None of the values below was calculated or measured; each is a machine-learned estimate of what the named method would yield. Some random noise has been added.

The entry for the S-on-Si substitution at the Si(100) face beneath a layer of Nb3Rh (remark: an idealized interface) records the ML-predicted r2SCAN meta-GGA segregation energy (energy change on moving the dopant from inside the semiconductor to its most stable interface site) as about -2.2 eV.
Applied to the As_Si substitutional defect at the buried interface of Y5Ge3-covered Si(111) (remark: an idealized interface), ML-predicted r2SCAN meta-GGA gives the interface segregation energy (lowest-energy interface site minus semiconductor bulk site) as -1.68 eV.
For the Eu (bcc)/SiGe(100) heterointerface hosting C substituting for Si (remark: an idealized interface), ML-predicted r2SCAN meta-GGA gives the interface segregation energy as -1.6 eV.
With the ML-predicted r2SCAN meta-GGA functional, the minimum segregation energy (interface minus semiconductor interior, at the most favourable site) for a single Cu interstitial sitting between the YRh film and the Si(100) surface (remark: an idealized interface) works out to -1.66 eV.
Note that the ML-predicted r2SCAN meta-GGA segregation energy per atom (most stable interface position minus a position inside the semiconductor) for a single Zr interstitial at the buried interface of NiGa (CsCl type)-covered SiGe(100) (remark: an idealized interface) is -2.2 eV.
The ML-predicted r2SCAN meta-GGA functional places the solute segregation energy (energy with the dopant at its preferred interface site less that with it in the semiconductor) for an interstitial Na atom at the junction of ScGe and Ge(111) (remark: an idealized interface) at -0.1 eV.
For the bulk-to-interface transfer energy (dopant energy at the best interface site minus that in the semiconductor) of N on a host lattice site located at the Si(100)/a-Zr0.7La0.3O1.85 boundary (remark: an idealized interface; a learned potential made the glass), ML-predicted r2SCAN meta-GGA yields -2.4 eV.
Using ML-predicted r2SCAN meta-GGA, we find that the interfacial dopant segregation energy for C on a host lattice site placed at the Pt-on-SiGe(110) interface (remark: an idealized interface) is about -0.3 eV.
Entry for one S atom in place of a host Si atom at the boundary between SiGe(110) and a film of Ni2Si (Co2Si type) (remark: an idealized interface): ML-predicted r2SCAN meta-GGA bulk-to-interface segregation energy = -1.9 eV.
The ML-predicted r2SCAN meta-GGA result for the segregation energy per atom (most stable interface position minus a position inside the semiconductor) of Be substituting for Si sitting between the TiCu (relaxed from COD 1524654) film and the Si(100) surface (remark: an idealized interface) is -2.16 eV.
For the segregation energy per atom (most stable interface position minus a position inside the semiconductor) for the Cu interstitial at the buried interface of PtGe (MnP type)-covered Si(111) (remark: an idealized interface), the ML-predicted r2SCAN meta-GGA value is about -1.0 eV.
ML-predicted r2SCAN meta-GGA interfacial dopant segregation energy for the Be_Ge substitutional defect placed at the Ca5Si3-on-Ge(111) interface (remark: an idealized interface): -0.22 eV.
The ML-predicted r2SCAN meta-GGA prediction for the minimum segregation energy (interface minus semiconductor interior, at the most favourable site) of the Gd5Si3/Si(111) interface with an extra F atom between lattice sites (remark: an idealized interface) is -3.8 eV.
In ML-predicted r2SCAN meta-GGA, the solute segregation energy (energy with the dopant at its preferred interface site less that with it in the semiconductor) associated with the ScGe (CrB type)/SiGe(100) heterointerface hosting one Al atom in place of a host Si atom (remark: an idealized interface) is about -0.65 eV.
The predicted interfacial segregation energy for the Te-on-Si substitution located at the SiGe(110)/Li (bcc) boundary (remark: an idealized interface), using ML-predicted r2SCAN meta-GGA, is about -2.9 eV.
In this work, the dopant segregation energy (best interface site relative to the semiconductor interior, negative if the interface is preferred) for an interface between CuTe and Si(110) containing a single Be atom replacing Si (remark: an idealized interface) at the ML-predicted r2SCAN meta-GGA level is -1.72 eV.
The ML-predicted r2SCAN meta-GGA functional places the segregation energy per dopant atom for a single Ta interstitial at the ZrGe2 (C49)/Ge(111) interface (remark: an idealized interface) at about -2.81 eV.
